Estimates, from a fitted model

# ML-estimated electronic permittivity; ML-estimated volume per atom V₀ [Å³]; ML-estimated bandgap [eV]; ML-estimated enthalpy of formation ΔH_f [eV/atom]; ML-estimated highest phonon frequency [cm^-1]
AgBI4O12 | 4.05 14.68 2.89 -0.54 1100
Al10In6B2O27 | 3.07 10.86 4.96 -2.8 1100
N2Se3 | 7.0 21.3 2.01 0.44 980
ZrMn2F12 | 2.52 13.15 3.17 -3.0 710
K2Rb3PdF7 | 2.05 19.41 3.36 -2.6 430
RbYSe2 | 4.89 30.2 3.23 -2.0 190
OsCl5 | 4.79 25.8 1.44 -0.60 450
Fe2W3O8 | 5.7 11.21 1.10 -1.8 780
V2PbO7 | 4.57 14.76 2.18 -1.9 960
ZrO1.96Se0.04 | 4.93 11.58 5.01 -3.8 730
Pb3As2S8 | 7.8 24.7 1.86 -0.31 430
GeC12N4Cl2 | 2.93 17.94 3.58 0.30 2300
Ag1.9Li0.1GeTeO6 (R3) | 3.74 13.04 2.45 -1.1 820
Cs2SeO3 | 2.78 24.1 4.96 -1.7 780
Ni0.6Co0.4S2 (Pa-3) | 11.2 15.17 0.40 -0.46 460
Zr0.1Ti0.9PbO3 | 5.8 12.99 3.71 -2.5 770
Al0.252Zn0.028In0.04B0.68N | 4.12 8.89 5.11 -1.2 1300
Pr3PO7 | 3.74 14.17 5.19 -3.5 970
Ba9CoP6O9 | 5.3 22.1 1.20 -2.3 720
TlCu3Br6Cl | 4.91 27.3 1.62 -0.61 280
Ca2Sb2Be | 10.1 26.4 0.83 -0.8 460
Dy1.98Ho0.02C2O7 | 3.24 11.53 6.18 -2.8 1600
Ge2In2Te4Se | 17.6 29.4 0.84 -0.33 210
Ga6SbAs4P | 11.3 23.1 1.26 -0.39 350
Eu3Be6Al8In2Sb16 | 12.3 25.8 0.55 -0.34 460
LiNiF3 | 2.18 10.00 5.41 -2.6 560
P2As2PbO12 (P21/c) | 3.06 13.25 3.41 -1.7 1200
CaNdFeO4 | 4.74 12.73 2.27 -2.9 670
BZrTe3 | 11.0 27.3 0.69 -0.61 730